Properties predicted by machine learning for possibly hypothetical materials (not simulated directly).

When melt-quenched amorphous Sb$_{19}$Se$_{81}$ is calculated with ML-DFT-r2SCAN (remark: a learned potential made the glass), the DC dielectric constant is 16.2.
We ran ML-DFT-HSE06 on Sr$_2$Si (P4$_1$2$_1$2) and found that its estimated bandgap is 0.78 eV.
We ran ML-r2SCAN+rVV10 with HSE06 band edges on the point defect Sm$_{Cd}$ in Cd$_2$ZnTe$_3$ (Cc) (in the growth that favours it most) (remark: further charges may be stable) and found that its defect formation enthalpy with the Fermi energy at midgap is 1.30 eV.
We ran ML-DFT-r2SCAN on the (111) surface of Nb6WSn (Pm-3) and found that its work function is 3.77 eV.
When the hexagonal tungsten diselenide (0001)/tetragonal Zr$_3$GeO$_8$(001) heterojunction is calculated with ML-r2SCAN+rVV10 with HSE06 band edges, the valence band offset ΔE$_v$ (positive if lower in Zr$_3$GeO$_8$) is 3.53 eV.
When La4AgPt (P4/mmm) is calculated with ML-DFT-r2SCAN, the modulus of rigidity is 17.9 GPa.
We ran ML-r2SCAN+rVV10 with HSE06 band edges on the interface between indium(101) and carbon(110) (diamond structure) and found that its n-type Schottky barrier is 4.10 eV.
We ran ML-DFT-r2SCAN on wadeite-type Rb$_2$HfSi$_3$O$_9$ (remark: without LO-TO splitting) and found that its ω$_{max}$(Γ) is 1151 cm⁻¹.
When melt-quenched amorphous As$_{18}$Ge$_{26}$Sb$_{27}$Te$_{24}$Se$_5$ is calculated with ML-r2SCAN+D3 (remark: a learned potential made the glass), the per-atom formation energy is 0.04 eV per atom.
When crystalline Ta$_3$MoN$_4$ on top of amorphous hafnium oxide is calculated with ML-DFT-r2SCAN (remark: a learned potential made the glass), the work of adhesion W$_{ad}$ for rigid separation is 1.33 J m-2.
When Sr$_2$Ge$_3$O$_8$ (P2$_1$/c) is calculated with ML-DFT-r2SCAN, the modulus of rigidity is 27.4 GPa.
When Sn$_5$Sb$_6$ (R$\bar{3}$m) is calculated with ML-DFT-PBEsol, the estimated bandgap is 0.00 eV.
When ZrSnTe$_3$ (C2/m) is calculated with ML-DFT-HSE06, the estimated bandgap is 0.21 eV.
We ran ML-r2SCAN with hybrid band edges on an amorphous Hf$_{0.7}$Ta$_{0.3}$O$_{2.15}$/4H-SiC gate stack (remark: a learned potential made the glass; this method failed a lab check) and found that its ΔE$_c$ (Hf$_{0.7}$Ta$_{0.3}$O$_{2.15}$ relative to 4H-SiC) is 0.64 eV.
When AlSn on top of amorphous zirconia is calculated with ML-DFT-r2SCAN (remark: a learned potential made the glass), the work of adhesion W$_{ad}$ for rigid separation is 1.61 J m-2.
We ran ML-r2SCAN+rVV10 with HSE06 band edges on the point defect N$_{S}$ in BaLaAuSeS$_2$ (Cmcm) (in the growth that favours it most) (remark: further charges may be stable) and found that its defect formation enthalpy with the Fermi energy at midgap is 3.62 eV.